Surrogate-model predictions

Rh(111) on SrCaSn(100)
functional: estimated r2SCAN+rVV10
remark: this method failed a lab check: work of separation
work of separation: 2.01 J/m²

α-W(100) on HfB12(100)
functional: estimated r2SCAN+rVV10
work of separation: 5.47 J/m²